Approximate values from a learned model for possibly hypothetical materials:

| Compound | Functional | Remark | Refractive index at 633 nm |
|---|---|---|---|
| amorphous Ta62Sc38 oxide | ML-r2SCAN with HSE06's shift | a learned potential made the glass; this method failed a lab check | 2.113 |
| a-P0.66Si0.22B0.12O2.27 | ML-r2SCAN with HSE06's shift | a learned potential made the glass; this method failed a lab check | 1.521 |
| amorphous In54Sn39Hf7 oxide | ML-r2SCAN with HSE06's shift | a learned potential made the glass; this method failed a lab check | 2.095 |
| amorphous Sn61Al27Zr12 oxide | ML-r2SCAN with HSE06's shift | a learned potential made the glass; this method failed a lab check | 1.989 |
| a-Ta0.33La0.27Ti0.21Ge0.19O2.03 | ML-r2SCAN with HSE06's shift | a learned potential made the glass; this method failed a lab check | 2.059 |
| a-Ti0.41B0.37P0.22O1.93 | ML-r2SCAN with HSE06's shift | a learned potential made the glass; this method failed a lab check | 1.847 |
| amorphous Sn74Zn14Se12 oxide | ML-r2SCAN with HSE06's shift | a learned potential made the glass; this method failed a lab check | 2.059 |
| a-Si0.45Sn0.31Ge0.24Ox | ML-r2SCAN with HSE06's shift | a learned potential made the glass; this method failed a lab check | 1.678 |
| a-B0.57Al0.17Ca0.14Ge0.12O1.49 | ML-r2SCAN with HSE06's shift | a learned potential made the glass; this method failed a lab check | 1.581 |
| amorphous La72K28 oxide | ML-r2SCAN with HSE06's shift | a learned potential made the glass; this method failed a lab check | 1.990 |
| amorphous hafnium scandium oxynitride (Sc/(Hf+Sc) = 0.05, N/(N+O) = 0.48) | ML-r2SCAN with HSE06's shift | a learned potential made the glass; this method failed a lab check | 2.472 |
| amorphous Ta61Ni39 oxide | ML-r2SCAN with HSE06's shift | a learned potential made the glass; this method failed a lab check | 2.082 |
| a-Zn0.39Sn0.34Ga0.14Al0.13O1.48 | ML-r2SCAN with HSE06's shift | a learned potential made the glass; this method failed a lab check | 1.979 |
| a-Si0.85Ta0.15O2.08 | ML-r2SCAN with HSE06's shift | a learned potential made the glass; this method failed a lab check | 1.549 |
| a-Si0.74Mg0.13B0.13O1.8 | ML-r2SCAN with HSE06's shift | a learned potential made the glass; this method failed a lab check | 1.485 |
| amorphous Te75Nb20Pb5 oxide | ML-r2SCAN with HSE06's shift | a learned potential made the glass; this method failed a lab check | 2.206 |
| a-Si0.83Sr0.11Y0.06O1.86 | ML-r2SCAN with HSE06's shift | a learned potential made the glass; this method failed a lab check | 1.535 |
| a-In0.65W0.19Zn0.16O1.7 | ML-r2SCAN with HSE06's shift | a learned potential made the glass; this method failed a lab check | 2.097 |
| a-P0.49Al0.36Hf0.15O2.06 | ML-r2SCAN with HSE06's shift | a learned potential made the glass; this method failed a lab check | 1.599 |
| a-Zr0.66Ti0.34Ox | ML-r2SCAN with HSE06's shift | a learned potential made the glass; this method failed a lab check | 2.271 |
| amorphous silicon niobium boron oxynitride (Nb/(Si+Nb+B) = 0.15, B/(Si+Nb+B) = 0.09, N/(N+O) = 0.14) | ML-r2SCAN with HSE06's shift | a learned potential made the glass; this method failed a lab check | 1.663 |
| a-Ca0.65Si0.35O1.35 | ML-r2SCAN with HSE06's shift | a learned potential made the glass; this method failed a lab check | 1.702 |
| amorphous germanium boron aluminum calcium oxynitride (B/(Ge+B+Al+Ca) = 0.25, Al/(Ge+B+Al+Ca) = 0.12, Ca/(Ge+B+Al+Ca) = 0.04, N/(N+O) = 0.55) | ML-r2SCAN with HSE06's shift | a learned potential made the glass; this method failed a lab check | 1.954 |
| a-Si0.33B0.31Al0.24Ge0.12O1.73 | ML-r2SCAN with HSE06's shift | a learned potential made the glass; this method failed a lab check | 1.515 |
| amorphous B52Ca48 oxide | ML-r2SCAN with HSE06's shift | a learned potential made the glass; this method failed a lab check | 1.668 |
| amorphous In39Rh36Zr25 oxide | ML-r2SCAN with HSE06's shift | a learned potential made the glass; this method failed a lab check | 2.161 |
| amorphous 63.5TeO2-22.2TiO2-5.8Bi2O3-8.5SiO2 (mol%) | ML-r2SCAN with HSE06's shift | a learned potential made the glass; this method failed a lab check | 2.181 |
| amorphous 67.5SiO2-15.9B2O3-16.6Al2O3 (mol%) | ML-r2SCAN with HSE06's shift | a learned potential made the glass; this method failed a lab check | 1.491 |
| amorphous Ba73B27 oxide | ML-r2SCAN with HSE06's shift | a learned potential made the glass; this method failed a lab check | 1.867 |
| amorphous Hf57Ni37Mg6 oxide | ML-r2SCAN with HSE06's shift | a learned potential made the glass; this method failed a lab check | 2.066 |
| a-In0.53Zn0.34Mg0.13O1.27 | ML-r2SCAN with HSE06's shift | a learned potential made the glass; this method failed a lab check | 2.100 |
| a-Al0.81Ti0.15Hf0.04O1.59 | ML-r2SCAN with HSE06's shift | a learned potential made the glass; this method failed a lab check | 1.821 |